Surrogate-model predictions

## MgGa2O4(001)–Mg(0001) interface
surrogate r2SCAN+rVV10 results
remark: this method failed a lab check: a work of adhesion's change between two substrates
work of separation: 0.74 J/m²

## cubic TiRu(111) on cubic GaP(111)B
surrogate r2SCAN+rVV10 results
remark: this method failed a lab check: work of separation
work of separation: 3.87 J/m²

## fcc Pd(111) on hexagonal NiAs(10-11)
surrogate r2SCAN+rVV10 results
work of separation: 3.18 J/m²

## hexagonal Sc5Ge3(0001) on cubic AlAs(111)A
surrogate r2SCAN+rVV10 results
remark: this method failed a lab check: work of separation
work of separation: 2.33 J/m²